ML estimates for real and hypothetical materials.

[ML-HSE06] C28H46Li2N4 (P-1), N self-interstitial (remark: further charges may be stable): ε(0/1-) − E_v = 2.8 eV
[ML-r2SCAN with HSE06 band edges] SrZn(CO3)F2 (P6_3/m), Li on the Zn site (remark: further charges may be stable): ε(0/1-) − E_v = 1.8 eV